Estimates, from a fitted model

For each compound: ML-estimated lattice constant c [Å]; ML-estimated enthalpy of formation from the elements [eV atom⁻¹]
ErCr5.64Hg0.36Au6 (P6/mmm, hexagonal) 7.65 -0.16
BrSbSrZn (P4/nmm, tetragonal) 11.37 -1.2
Li2CaSnS4 (I-42m) 8.83 -1.4
TbSbS4 (I41/acd) 14.09 -1.1
Ir1.22Sb1.94As0.06 (P-3m1, trigonal) 8.14 -0.39
Nd0.1Zr1.9Sb (I4/mmm, tetragonal) 8.91 -0.8
Ag2Zn0.4Hg0.6O2 (P4_32_12, tetragonal) 9.50 -0.47
FeN3Sr3 (P6_3/m, hexagonal) 5.39 -0.78
Co2Pt4Sm (I4/mmm, tetragonal) 5.31 -0.49
AgCoYb (P-62m, hexagonal) 5.05 -0.17
Tl0.94Mo2.95Ti0.05Se3 (P6_3/m, hexagonal) 5.18 -0.49
Zn0.35Mn2.65O4 (I41/amd) 11.99 -2.0
Ce2F2OS (R-3m, rhombohedral) 14.10 -3.8
BTa2S2 (P-3m1) 12.63 -1.0
Cs2ZnS2O6 (R-3m) 13.94 -1.8
GdNb2Pd2 (I4/mmm, tetragonal) 10.82 -0.45
Zr2Al0.5Sn0.5C (P63/mmc) 16.83 -0.9
BrErO4Y2 (P4/mmm, tetragonal) 10.56 -3.7
K3NaSiO4 (I41/a) 8.93 -2.4
ErSn4Ru (I4/mcm) 9.06 -0.47
As2CsFeK2O8 (P-3m1, trigonal) 12.41 -1.8
CeSn6 (P4/nbm, tetragonal) 9.30 -0.34
As4Co4CuEu (P4/mmm, tetragonal) 8.46 -0.47
As2MgO6 (P-31m, trigonal) 4.531 -1.9
TbNiAl4C2 (R-3m) 28.79 -0.53
Ga5HoMn (P4/mmm, tetragonal) 8.08 -0.38
PZn2 (I4/mmm, tetragonal) 10.04 -0.22
LuBi2Br0.95I0.05O4 (P4/mmm, tetragonal) 8.98 -2.1
HfZn8 (I4/mmm, tetragonal) 8.34 -0.20
La3Al12Pd4 (P63/mmc) 7.96 -0.73
GaGdNi (P6_3/mmc, hexagonal) 5.53 -0.62
HgBr0.75Cl1.25 (P-3m1) 9.03 -0.71